Approximate values: calculated results with some random noise added.

If approximate DFT-HSE06 is used for C_O–N_O in alpha-aluminium oxide (No. 167), the resulting binding energy for C_O[+1] + N_O[0] → (C_O–N_O)[+1] (energy released on pairing) is 3.14 eV.
Q: What is the approximate DFT-r2SCAN binding energy for Ca_Ga[-1] + Mg_Ga[-1] → (Ca_Ga–Mg_Ga)[-2] (energy released on pairing) for Ca on Ga's site next to Mg on Ga's site in wurtzite GaN (P63mc)? A: about -1.2 eV.
The entry for Al_Zn–F_i in indium gallium zinc oxide (No. 10, ordered alloy phase) (remark: the host may rearrange around Al_Zn–F_i(+1); F_i can rearrange into a lower defect) records the approximate DFT-HSE06 binding energy for Al_Zn[+1] + F_i[0] → (Al_Zn–F_i)[+1] (energy released on pairing) as about 0.2 eV.
Here the binding energy for Si_In[+1] + V_P[-1] → (Si_In–V_P)[0] (energy released on pairing) for Si on In's site next to a vacancy of P in zinc-blende InP (F-43m) is given by approximate DFT-HSE06 as about 0.4 eV.
